Machine-learning estimates, not calculations

At the estimated DFT-HSE06 level, Al on Sc's site next to P on Sc's site in cubic Sc2O3 [Ia-3] shows a binding energy (positive means attraction) for n-type limit, E_F = E_c of 0.39 eV.

According to surrogate DFT-HSE06, P on O's site next to Zr on Ga's site in β-Ga2O3 [C2/m] has a binding energy (positive means attraction) for (P_O–Zr_Ga)^•••••• from P_O^••••• + Zr_Ga^• of -1.76 eV.

At the ML-DFT-HSE06 level, the complex formed by interstitial N and Zr-site Hf in monoclinic ZrO2 shows a binding energy (positive means attraction) for Fermi level at the host's own trapped hole's level of 0.18 eV.

At the ML-estimated DFT-HSE06 level, the complex formed by interstitial vanadium and interstitial H in ferroelectric orthorhombic HfO2 shows a binding energy (positive means attraction) for (H_i–vanadium_i)^•••• from H_i^• + vanadium_i^••• of -0.34 eV.

At the ML-DFT-HSE06 level, Sc on Zn's site next to interstitial O in zinc-blende ZnS [F-43m] shows a binding energy (positive means attraction) for (Sc_Zn–O_i)′ from Sc_Zn^• + O_i′′ of 1.46 eV.

At the surrogate DFT-HSE06 level, the complex formed by Al-site Mg and Al-site B in θ-Al2O3 [C2/m, monoclinic] shows a binding energy (positive means attraction) for (B_Al–Mg_Al)′ from B_Al^× + Mg_Al′ of 0.16 eV.

According to surrogate DFT-HSE06, the complex formed by Hf-site Zn and Hf-site La in HfZrO4 [Pc, monoclinic] (compositionally ordered alloy) has a binding energy (positive means attraction) for (La_Hf–Zn_Hf)′′′ from La_Hf′ + Zn_Hf′′ of -0.03 eV.

At the ML-DFT-HSE06 level, Be on C's site next to interstitial Fe in C [Fd-3m] shows a binding energy (positive means attraction) for (Be_C–Fe_i)^× from Be_C′ + Fe_i^• of 4.21 eV.

According to estimated DFT-HSE06, the complex formed by Sn-site Si and O-site N in rutile SnO2 has a binding energy (positive means attraction) for neutral pair from neutral constituents of 0.12 eV.

At the ML-DFT-HSE06 level, the complex formed by Zn-site Ga and Zn-site B in ZnSe shows a binding energy (positive means attraction) for (B_Zn–Ga_Zn)^× from B_Zn′ + Ga_Zn^• of 0.64 eV.

At the ML-estimated DFT-HSE06 level, the complex formed by Sn-site La and O-site C in α-SnO [P4/nmm, tetragonal] shows a binding energy (positive means attraction) for E_F = E_v + E_g/2 of 0.69 eV.

According to ML-estimated DFT-HSE06, the complex formed by interstitial C and Ga-site Zn in GaSb has a binding energy (positive means attraction) for neutral pair from neutral constituents of 0.31 eV.